Within ML-r2SCAN+rVV10, amorphous Ta30Ba27As15Se28 (remark: a learned potential made the glass) is found to have a Young's modulus E of 42 GPa.

the In0.0625Al0.1875Ga0.75As/InxGa1−xAs (x = 0.6875) interface (substrate: GaAs(001)) was studied in ML-HSE06 with spin–orbit coupling (remark: this method failed a lab check), where its valence-band offset (In0.0625Al0.1875Ga0.75As minus In0.6875Ga0.3125As) equals -0.3 eV.

Within ML-HSE06, monoclinic HK2NO7S2 in P2_1/c, monoclinic is found to have a predicted electronic band gap of 7.3 eV.

Within ML-HSE06, the (0001) surface of BaCo2(PO4)2 in R-3 (from the bulk band edges) is found to have an ionization potential of 5.2 eV.

Ti3Mg on amorphous Al2O3 was studied in ML-r2SCAN (remark: a learned potential made the glass), where its unrelaxed work of adhesion equals 2.6 J m⁻².

the lead hafnate/BaxPb1−xZrO3 (x = 0.5) interface (substrate: KNb0.75Sb0.25O3(001)) was studied in an ML model of a dielectric-dependent hybrid with spin–orbit coupling (remark: this method failed a lab check), where its conduction-band offset (Ba0.5Pb0.5ZrO3 minus PbHfO3) equals 0.9 eV.

Within ML-HSEsol, SO3 in P63 is found to have an ε(0) of 4.2.

the titanium nitride (001)/aluminum fluoride (11−20) interface was studied in ML-r2SCAN+rVV10 with HSE06 band edges, where its Schottky barrier Φn equals 1.5 eV.

N-site O in hexagonal CaCuN in P6_3/mmc, hexagonal was studied in ML-HSE06 (remark: further charges may be stable), where its (1+/0) CTL above the VBM equals 1.0 eV.

Within ML-r2SCAN, quasi-harmonic to first order, Mg2ZrO4 in I-42d is found to have a r2SCAN-calculated average linear thermal expansivity at T = 300 K of 5 ppm/°C.

crystalline strontium in contact with a-Al2O3 was studied in ML-r2SCAN (remark: a learned potential made the glass), where its unrelaxed work of adhesion equals 2.7 J m⁻².

Within ML-r2SCAN, triclinic Fr2O7S2(010) surface in P-1, triclinic is found to have an ionization potential of 6.8 eV.